Surrogate-model predictions

formula, symmetry, case, method, remark, result
3C-SiC, -, defect pair of the N interstitial and substitutional B on the Si site, ML-estimated HSE, -, binding energy (positive if they attract) (between neutral defects) 2.92 eV
HfO2, P21/c, "Fe migration by the interstitial mechanism, monoclinic, charge +3", estimated r²SCAN, -, migration barrier 3.05 eV
β-Si3N4, -, "interstitial Y diffusion, q = +3", ML-estimated r²SCAN, -, migration barrier 0.28 eV
monoclinic ZrO2, "P21/c, No. 14", defect pair of the Co interstitial and substitutional La on the Zr site, ML-estimated HSE, shallow levels aren't counted, transition level above valence band (-1/-2) 4.98 eV
α-Al2O3, "R-3c, No. 167", defect pair of substitutional Zr on the Al site and substitutional Fe on the Al site, ML-predicted HSE, -, binding energy (positive if they attract) (Fe_Al(-2) + Zr_Al(-1) → Fe_Al–Zr_Al(-3)) 0.63 eV
ceria (CeO2), Fm-3m, F on O's site next to Ga on O's site, surrogate HSE, -, binding energy (positive if they attract) (between neutral defects) 1.55 eV
zinc-blende GaAs, F-43m, Si on As's site next to Te on As's site, estimated HSE, -, binding energy (positive if they attract) (between neutral defects) 1.63 eV
tetragonal rutile SnO2, -, defect pair of substitutional Ta on the Sn site and a Sn-on-O antisite defect, estimated HSE, -, binding energy (positive if they attract) (Sn_O(+2) + Ta_Sn(+1) → Sn_O–Ta_Sn(+3)) -0.29 eV
ordered Hf0.5Zr0.5O2, "Pc, No. 7", "defect pair of substitutional Si on the Zr site and substitutional Ba on the Zr site, ordered arrangement of the alloy atoms", ML-HSE, -, binding energy (positive if they attract) (between neutral defects) 1.71 eV
Si-I, -, defect pair of the vanadium interstitial and a substitutional Ge dopant, estimated HSE, -, binding energy (positive if they attract) (Ge_Si(0) + vanadium_i(+1) → Ge_Si–vanadium_i(+1)) 0.06 eV
α-quartz SiO2, -, defect pair of the H interstitial and the Cu interstitial, ML-predicted HSE, -, binding energy (positive if they attract) (Cu_i(+1) + H_i(+1) → Cu_i–H_i(+2)) -1.08 eV
anatase TiO2, -, defect pair of substitutional Sb on the Ti site and substitutional F on the O site, estimated HSE, -, binding energy (positive if they attract) (F_O(+1) + Sb_Ti(+1) + 2 e⁻ → F_O–Sb_Ti(0)) -0.09 eV
zircon (ZrSiO4), -, defect pair of the Li interstitial and substitutional Li on the Si site, estimated HSE, shallow levels aren't counted, transition level above valence band (+2/+1) 0.59 eV
β-Ga2O3, C2/m, Mo on Ga's site next to a vacancy of Ga, estimated HSE, shallow levels aren't counted, transition level above valence band (+1/0) 1.22 eV
BN, P63/mmc, "Br migration by the vacancy mechanism, hexagonal, on N's site, paired with a vacancy of N, charge -1", estimated r²SCAN, -, migration barrier 5.56 eV
zinc blende AlAs, -, "interstitial S diffusion, q = -2", surrogate r²SCAN, -, migration barrier 1.35 eV
GaP, F-43m, "Sb migration by the interstitial mechanism, zinc-blende, charge +3", ML-estimated r²SCAN, -, migration barrier 1.6 eV
wurtzite GaN, "P63mc, No. 186", defect pair of substitutional Hf on the Ga site and substitutional Fe on the Ga site, estimated HSE, -, binding energy (positive if they attract) (Fe_Ga(-1) + Hf_Ga(+1) → Fe_Ga–Hf_Ga(0)) 0.7 eV
rock salt MgO, -, defect pair of the Ni interstitial and substitutional Ga on the O site, ML-predicted HSE, shallow levels aren't counted, transition level above valence band (+3/+2) 1.94 eV
wurtzite AlN, -, defect pair of substitutional Sn on the Al site and substitutional As on the N site, estimated HSE, shallow levels aren't counted, transition level below conduction band (+1/-1) 1.31 eV
diamond-cubic Ge, -, "Ag–vacancy pair moving on the Ge sublattice, q = +2", surrogate HSE, -, migration barrier 1 eV
c-In2O3, -, defect pair of substitutional Zn on the In site and substitutional P on the In site, ML-predicted HSE, -, binding energy (positive if they attract) (P_In(+2) + Zn_In(-1) → P_In–Zn_In(+1)) 1.11 eV
alpha-BeO, -, defect pair of a Be monovacancy and substitutional Cl on the O site, ML-HSE, shallow levels aren't counted, transition level below conduction band (+3/+1) 9.06 eV
wurtzite ZnO, -, "Fe–vacancy pair moving on the Zn sublattice, q = -1", ML-r²SCAN, -, migration barrier 1.32 eV